Rough figures, taken from calculations and perturbed at random

Compound	Space group	Case	Method	Remark	Result
quartz (silicon dioxide)	P3$_{2}$21	C–vacancy defect pair (CO–VO)	approximate HSE06	C_O–v_O(0) has rearranged away from the named sites	pair binding energy (neutral pair from neutral constituents, isolated defects minus complex) 0.88 eV
monoclinic HfO2	P21/c	Mg on Hf's site next to Sr on Hf's site	approximate HSE06	Mg_Hf–Sr_Hf(-4) may not be converged	pair binding energy (Mg$_{Hf}$ (q = -2) + Sr$_{Hf}$ (q = -2) ⇌ (Mg$_{Hf}$–Sr$_{Hf}$) (q = -4), isolated defects minus complex) -0.83 eV
wurtzite gallium(III) nitride	P6$_{3}$mc	C–Sc defect pair (CGa–ScGa)	approximate HSE06	-	pair binding energy (C$_{Ga}$ (q = +1) + Sc$_{Ga}$ (q = 0) ⇌ (C$_{Ga}$–Sc$_{Ga}$) (q = +1), isolated defects minus complex) 0.16 eV